| formula | space group | system | functional | remark | result |
|---|---|---|---|---|---|
| α-bismuth tetratitanate | - | V<sub>Ti</sub>, in the growth that favours it most | ML-r2SCAN with HSE06 band edges | further charges may be stable | formation energy ΔE<sub>f</sub> with the Fermi level at the center of the bandgap 3.0 eV |
| PdMgO<sub>3</sub> | P2<sub>1</sub>/c, no. 14 | V<sub>Mg</sub>, in the growth that favours it most | ML-r2SCAN with HSE06 band edges | further charges may be stable | formation energy ΔE<sub>f</sub> with the Fermi level at the center of the bandgap 2.8 eV |
| calcium gallate | P2<sub>1</sub>/c, no. 14 | Ag<sub>Ga</sub>, in the growth that favours it most | ML-r2SCAN with HSE06 band edges | further charges may be stable | formation energy ΔE<sub>f</sub> with the Fermi level at the center of the bandgap 2.6 eV |
| potassium uranate | I4/mmm, no. 139 | Ba<sub>K</sub>, in the growth that favours it most | ML-r2SCAN with HSE06 band edges | further charges may be stable | formation energy ΔE<sub>f</sub> with the Fermi level at the center of the bandgap -0.6 eV |
| RuS2 | Pa-3 | F on S's site, in the growth that favours it most | ML-r2SCAN with HSE06 band edges | further charges may be stable | formation energy ΔE<sub>f</sub> with the Fermi level at the center of the bandgap 1.0 eV |
| Nb<sub>3</sub>Bi<sub>7</sub>O<sub>18</sub> | P1, no. 1 | Ti<sub>Nb</sub>, in the growth that favours it most | ML-r2SCAN with HSE06 band edges | further charges may be stable | formation energy ΔE<sub>f</sub> with the Fermi level at the center of the bandgap -0.5 eV |
| ScCu<sub>2</sub>YTe<sub>2</sub>Se<sub>2</sub> | P3m1, no. 156 | S<sub>i</sub> | an ML model of the study of a defect (r2SCAN, against HSE06's band edges) | further charges may be stable | defect formation enthalpy at mid-gap E<sub>F</sub> under the growth conditions most favourable to the defect 2.1 eV |
| BiIn<sub>15</sub>Se<sub>13</sub>S<sub>6</sub> | P-1, no. 2 | In<sub>i</sub>, in the growth that favours it most | ML-r2SCAN+rVV10 with HSE06 band edges | further charges may be stable | formation energy ΔE<sub>f</sub> with the Fermi level at the center of the bandgap 0.2 eV |
| nickel phosphorus trisulfide | C2/m, no. 12 | V<sub>P</sub>, in the growth that favours it most | ML-r2SCAN+rVV10 with HSE06 band edges | further charges may be stable | formation energy ΔE<sub>f</sub> with the Fermi level at the center of the bandgap 2.4 eV |
| CaTe2 | Pa-3 | Te on Ca's site, in the growth that favours it most | ML-r2SCAN+rVV10 with HSE06 band edges | further charges may be stable | formation energy ΔE<sub>f</sub> with the Fermi level at the center of the bandgap 1.1 eV |
| N-phase sodium niobate | - | V<sub>Na</sub>, in the growth that favours it most | ML-r2SCAN with HSE06 band edges | further charges may be stable | formation energy ΔE<sub>f</sub> with the Fermi level at the center of the bandgap 0.8 eV |
| sodalite-type Mg<sub>4</sub>P<sub>6</sub>N<sub>12</sub>S | - | Cu<sub>Mg</sub>, in the growth that favours it most | ML-r2SCAN with HSE06 band edges | further charges may be stable | formation energy ΔE<sub>f</sub> with the Fermi level at the center of the bandgap 1.0 eV |